Estimates for ideal, clean interfaces

crystal	theory	remark	work of separation [J/m²]
MoO2(001) [P4_2/mnm]/Sc4C3(100) [I-43d]	ML-predicted r2SCAN+rVV10	this method failed a lab check: work of separation	3.4
NbGa3(101) [I4/mmm]/ZrS2(0001) [P-3m1]	ML-predicted r2SCAN+rVV10	this method failed a lab check: work of separation	0.79
PdCu3(110) [Pm-3m]/GeS(001) [Pnma]	ML-predicted r2SCAN+rVV10	this method failed a lab check: work of separation	1.55
YScO3(100) [Pnma]/Ga2AsP(100) [P-4m2] [zincblende (110)]	ML-predicted r2SCAN+rVV10	-	1.42
PrCd(111) [Pm-3m]/Li2CeN2(0001) [P-3m1]	ML-predicted r2SCAN+rVV10	this method failed a lab check: work of separation	1.25
YGa2(0001) [P6/mmm]/Nb3Sn(100) [Pm-3n]	ML-predicted r2SCAN+rVV10	-	2.87
WSi2(001) [I4/mmm]/MgAu(111) [Pm-3m]	ML-predicted r2SCAN+rVV10	-	2.3
CoGe(001) [C2/m]/BN(110) [F-43m]	ML-predicted r2SCAN+rVV10	this method failed a lab check: work of separation	1.73
CuPN2(101) [I-42d]/CaS(100) [Fm-3m]	ML-predicted r2SCAN+rVV10	-	1.28
LiPb(11-20) [R-3m]/SrTiN2(001) [P4/nmm]	ML-predicted r2SCAN+rVV10	this method failed a lab check: work of separation	0.67
MoSi2(101) [I4/mmm]/LiZn(110) [Fd-3m]	ML-predicted r2SCAN+rVV10	-	2.48
LaSe(100) [Fm-3m]/Zr(10-11) [P6_3/mmc]	ML-predicted r2SCAN+rVV10	-	1.76